Machine-learning estimates, not calculations

* baddeleyite (ZrO₂), P_Zr–Nᵢ complex: ML-estimated DFT-HSE06 pairing energy (isolated defects minus complex) for P_Zr⁺¹ + Nᵢ⁺³ ⇌ (P_Zr-Nᵢ)⁺⁴ 1.41 eV
* rhombohedral perovskite LaAlO₃, Ca_Al–Sc_La complex: ML-estimated DFT-HSE06 (remark: shallow levels aren't counted) (+2/+1) charge transition level above the VBM 0.21 eV